Predictions of a model fitted to DFT for possibly hypothetical materials:

We ran ML-HSE06 with spin–orbit coupling on Ga0.1875Al0.8125P/Al0.9375Ga0.0625As0.375P0.625 grown on AlP(001) (remark: this method failed a lab check) and found that its CBO (Al0.9375Ga0.0625As0.375P0.625 relative to Al0.8125Ga0.1875P) is -0.03 eV.
When antisite N on the Al sublattice in monoclinic ordered In0.75Al0.25N [Cm] is calculated with ML-r²SCAN with HSE06 band edges (remark: further charges may be stable), the (0/−1) level relative to the valence band maximum is 1.57 eV.
We ran ML-r²SCAN on the Al_Fe + Fe_Al antisite pair in cubic AlFe2Co2Ni [Pm-3m] (charge: 0) and found that its formation energy of a close antisite pair is 0.10 eV.
We ran ML-r²SCAN on monoclinic Ba2Pt3O8 [C2/m] and found that its estimated electronic band gap is 1.20 eV.
When a stack with Sc oxide between amorphous SiO2 and amorphous HfO2 at a coverage of 3.6×10¹⁴ cations/cm² is calculated with ML-r²SCAN (remark: a learned potential made the glass; this method failed a lab check; the HfO2 is largely crystalline), the ΔVT is -0.118 V.
When Si0.59La0.31P0.1Ox glass is calculated with ML-r²SCAN+rVV10 (remark: a learned potential made the glass), the formation energy per atom (E_form) is -3.19 eV per atom.
When double-layer SiBi is calculated with ML-r²SCAN+rVV10 (remark: this method failed a lab check), the work of adhesion is 0.315 J/m².
When orthorhombic InGaCoNi4Ru(001) [Cmmm] is calculated with ML-r²SCAN, the workfunction is 4.59 eV.
When rhombohedral NiAgO3 [R-3] is calculated with ML-r²SCAN, the shear modulus is 52 GPa.
When the AlGaN2(010) [Pmc21] [wurtzite (10-10)]/SrBiO3(011) [P21/c] interface is calculated with ML-r²SCAN+rVV10 (remark: this method failed a lab check), the interfacial work of separation is 1.63 J/m².
We ran ML-r²SCAN+rVV10 with HSE06 band edges on Pt(111) on LaPO4(001) (monazite structure) and found that its Schottky barrier Φn is 4.23 eV.
When orthorhombic LaAu10Al2 [Fmmm] is calculated with ML-r²SCAN, the formation enthalpy is -0.39 eV per atom.
We ran ML-r²SCAN on monoclinic Y7GaNi4Rh2 [C2/m] and found that its plasma frequency ωp is 2.62 eV.
We ran ML-r²SCAN+U on rhombohedral YP3O6 [R3] and found that its shear modulus is 11.8 GPa.
We ran ML-r²SCAN on tetragonal CrCo3Ni12 [P4/mmm] and found that its shear modulus is 105 GPa.
We ran ML-r²SCAN on B0.57Ti0.25Zr0.18Ox glass (remark: a learned potential made the glass) and found that its zero-frequency dielectric constant is 10.9.